Estimates for ideal, clean interfaces

Compound  Method  Remark  Work of separation W_sep [J/m^2]
titanium disilicide (111) [Fddd] deposited on monoclinic aluminum niobate (201̄)  ML-estimated r2SCAN+rVV10  this method failed a lab check: work of separation  0.55
cubic iron (110) deposited on cementite-type Cr₃C (011)  ML-estimated r2SCAN+rVV10  -  5.27
cubic SrHg (111) deposited on monoclinic tantalum diantimonide (101̄)  ML-estimated r2SCAN+rVV10  -  1.63
tetragonal iron palladium (101) deposited on orthorhombic Ta₅B₆ (010)  ML-estimated r2SCAN+rVV10  -  5.02
indium monoselenide (0001) [P6₃/mmc] deposited on orthorhombic Cs₂P₃ (001)  ML-estimated r2SCAN+rVV10  -  0.22
F-43m ErNiSb(110) on F-43m CdTe(110)  ML-estimated r2SCAN+rVV10  -  1.45
orthorhombic SrSn (001) deposited on rhombohedral Ti₅Al₂C₃ (0001)  ML-estimated r2SCAN+rVV10  -  2.01
orthorhombic zinc silicon nitride (010) deposited on trigonal Rb₂PtC₂ (101̄0)  ML-estimated r2SCAN+rVV10  -  0.71
hexagonal magnesium (0001) deposited on orthorhombic RuGa₂ (001)  ML-estimated r2SCAN+rVV10  this method failed a lab check: work of separation  2.15
P4/mmm FeNi(101) on R-3m LiPb(11-20)  ML-estimated r2SCAN+rVV10  -  2.01
spinel zinc chromite (100) deposited on perovskite neodymium scandate (101)  ML-estimated r2SCAN+rVV10  -  2.83
cubic Nb₃Al₂C (100) deposited on tetragonal Zr₃GeO₈ (001)  ML-estimated r2SCAN+rVV10  this method failed a lab check: work of separation  2.11
I41md TaP(101) on Pm-3m YbHg(111)  ML-estimated r2SCAN+rVV10  -  2.18
cubic LaPt₂ (110) deposited on hexagonal tungsten carbide (112̄0)  ML-estimated r2SCAN+rVV10  -  3.54
antiperovskite Sr₃BiN (100) deposited on tetragonal Ca₄As₂O (001)  ML-estimated r2SCAN+rVV10  -  0.93
rhombohedral RbDyS₂ (0001) deposited on tetragonal potassium tetrachloropalladate(II) (100)  ML-estimated r2SCAN+rVV10  -  0.74
perovskite potassium magnesium hydride (110) deposited on tetragonal zinc silicon arsenide (110)  ML-estimated r2SCAN+rVV10  -  1.21
Pm-3n W(110) on Pm-3m FeCo(110)  ML-estimated r2SCAN+rVV10  -  4.87
cubic TiW (110) [bcc (110)] deposited on marcasite-type osmium diantimonide (010)  ML-estimated r2SCAN+rVV10  this method failed a lab check: work of separation  3.19
monoclinic CuAl (001) deposited on cubic strontium zirconate (110)  ML-estimated r2SCAN+rVV10  this method failed a lab check: work of separation  1.57
hexagonal dysprosium (101̄0) deposited on hexagonal niobium diselenide (0001)  ML-estimated r2SCAN+rVV10  -  2.47
kagome CoSn (0001) deposited on cubic germanium (111)  ML-estimated r2SCAN+rVV10  this method failed a lab check: work of separation  2.59
orthorhombic Ag₂BaSnSe₄ (010) deposited on orthorhombic indium phosphate (010)  ML-estimated r2SCAN+rVV10  -  0.46
yttrium (0001)/Pd-ended PdCoO₂ (0001)  ML-estimated r2SCAN+rVV10  this method has passed no lab check, and failed one on pairs that react  4.99
tetragonal dizirconium silicide (101) deposited on cubic zinc diselenide (110)  ML-estimated r2SCAN+rVV10  this method failed a lab check: work of separation  3.01
rhombohedral KTbS₂ (101̄4) deposited on orthorhombic lanthanum scandate (001)  ML-estimated r2SCAN+rVV10  -  0.86
B2 PrMg (110) deposited on orthorhombic indium monosulfide (010)  ML-estimated r2SCAN+rVV10  this method failed a lab check: work of separation  2.26
rhombohedral PdCoO₂ (011̄2) deposited on tetragonal Pt₃Ge (211)  ML-estimated r2SCAN+rVV10  -  1.94
tetragonal Zr₅Te₄ (100) deposited on orthorhombic ZrGeTe₄ (010)  ML-estimated r2SCAN+rVV10  this method failed a lab check: work of separation  0.97
orthorhombic germanium selenide (001) deposited on half-Heusler HoNiSb (110)  ML-estimated r2SCAN+rVV10  -  1.17
cubic ZrRu (110) deposited on cubic LaRh₂ (110)  ML-estimated r2SCAN+rVV10  -  3.44
hexagonal samarium (0001) deposited on orthorhombic BaAg₂ (011)  ML-estimated r2SCAN+rVV10  -  1.43